Estimates for ideal, clean interfaces

formula & functional & remark & result \\
\hline
P63/mcm Hf5Al3N(10-10) on R32 Ni3Se2(10-11) & ML-predicted r2SCAN+rVV10 & - & ideal work of separation (W_sep) 2.28 J m⁻² \\
P6/mmm NbB2(10-11) on Fd-3m Ti2C(110) & ML-predicted r2SCAN+rVV10 & - & ideal work of separation (W_sep) 4.15 J m⁻² \\
film of Tl(0001) on MgO(001) (rock salt type) & ML-predicted r2SCAN+rVV10 & this method failed a lab check: a work of adhesion's change between two substrates & separation work 0.41 J m⁻² \\
cubic V3Si(100) on cubic FeRh(110) & ML-predicted r2SCAN+rVV10 & - & ideal work of separation (W_sep) 4.13 J m⁻² \\
Fm-3m DyH2(111) on Pmn21 AgCu2PS4(010) & ML-predicted r2SCAN+rVV10 & this method failed a lab check: work of separation & ideal work of separation (W_sep) 1.6 J m⁻² \\
face-centered cubic Ni(110) on rhombohedral RbSmO2(10-14) & ML-predicted r2SCAN+rVV10 & this method failed a lab check: work of separation & ideal work of separation (W_sep) 1.53 J m⁻² \\
I-42d CuGaSe2(110) on Cmc21 Sr2Nb2O7(010) & ML-predicted r2SCAN+rVV10 & - & ideal work of separation (W_sep) 0.74 J m⁻² \\
film of Al3Sc(111) on ZrO2(110) (polar orthorhombic hafnia structure) & ML-predicted r2SCAN+rVV10 & this method failed a lab check: a work of adhesion's change between two substrates & separation work 1.54 J m⁻² \\
cubic ZnAl2O4(111) on hexagonal WSe2(0001) & ML-predicted r2SCAN+rVV10 & - & ideal work of separation (W_sep) 0.85 J m⁻² \\
monoclinic Ta2Te3(20-1) on tetragonal PtS(101) & ML-predicted r2SCAN+rVV10 & this method failed a lab check: work of separation & ideal work of separation (W_sep) 0.52 J m⁻² \\
P63/mmc Mg(0001) on Fm-3m LiBr(110) & ML-predicted r2SCAN+rVV10 & this method failed a lab check: work of separation & ideal work of separation (W_sep) 0.21 J m⁻² \\
CrB-type NiB(110) on orthorhombic perovskite BaTiO3(100) & ML-predicted r2SCAN+rVV10 & this method failed a lab check: work of separation & ideal work of separation (W_sep) 1.71 J m⁻² \\
tetragonal WO3(001) on tetragonal Si3Ge(112) [diamond structure (110)] & ML-predicted r2SCAN+rVV10 & - & ideal work of separation (W_sep) 1.5 J m⁻² \\
rhombohedral BaSnF6(11-20) on orthorhombic RuGa2(010) & ML-predicted r2SCAN+rVV10 & - & ideal work of separation (W_sep) 0.41 J m⁻² \\
tetragonal CuInSe2(103) on cubic CdS(110) & ML-predicted r2SCAN+rVV10 & - & ideal work of separation (W_sep) 0.6 J m⁻² \\
rhombohedral NaInS2(10-14) on tetragonal CuInS2(110) & ML-predicted r2SCAN+rVV10 & - & ideal work of separation (W_sep) 0.6 J m⁻² \\